Estimates for ideal, clean interfaces

{"compound": "AlN(10-10) on a MnTiO3(10-14) substrate", "method": "surrogate r2SCAN+rVV10", "work of separation per unit area [J m⁻²]": 2.05}
{"compound": "PdGe(011) on a Pd4Se(110) substrate", "method": "surrogate r2SCAN+rVV10", "work of separation per unit area [J m⁻²]": 3.2}
{"compound": "Rh(001) on Ta-ended TaN(10−12) (tungsten carbide structure)", "method": "surrogate r2SCAN+rVV10", "remark": "this method has passed no lab check, and failed one on pairs that react", "interface separation energy [J m⁻²]": 5.67}
{"compound": "TaSi2(10-10) on a RbSmSe2(10-14) substrate", "method": "surrogate r2SCAN+rVV10", "remark": "this method failed a lab check: work of separation", "work of separation per unit area [J m⁻²]": 1.28}
{"compound": "CuAl2(110) on a β-Co(100) substrate", "method": "surrogate r2SCAN+rVV10", "work of separation per unit area [J m⁻²]": 4.02}
{"compound": "I41/amd Zr9S2(001) on I4/mmm Ca2ZnN2(001)", "method": "surrogate r2SCAN+rVV10", "remark": "this method failed a lab check: work of separation", "work of separation per unit area [J m⁻²]": 2.03}
{"compound": "PtCoO2(11-20) on a V3Sb(100) substrate", "method": "surrogate r2SCAN+rVV10", "work of separation per unit area [J m⁻²]": 4.18}
{"compound": "NbP(001) on a PdHg(101) substrate", "method": "surrogate r2SCAN+rVV10", "work of separation per unit area [J m⁻²]": 3.29}